Properties predicted by machine learning for materials that may not exist (not first-principles results).

[ML-HSE06 hybrid DFT] KCaMoF6 (P-31c), (0001) surface, from the bulk band edges: ionization potential (IP) = 4.8 eV
[ML-r²SCAN+rVV10] InAlSb2(001) surface (I-42d, no. 122), from the bulk band edges: ionization potential (IP) = 4.9 eV